Predictions of a model fitted to DFT for real and hypothetical materials (not first-principles results).

Calculations on NiTiN₂ [P4/mmm, no. 123] with ML-r2SCAN meta-GGA yield a shear modulus μ of 161 GPa.
With ML-r2SCAN meta-GGA, we obtain for ZnGe [Fm3̄m, no. 225] a shear modulus μ of 17.0 GPa.
With ML-r2SCAN meta-GGA, we obtain for LaScTaZnAg₄Ir₂ [Fddd, no. 70] a shear modulus μ of 37.9 GPa.
With ML-r2SCAN+rVV10, we obtain for AgGeAs [F4̄3m, no. 216] a shear modulus μ of 7.8 GPa.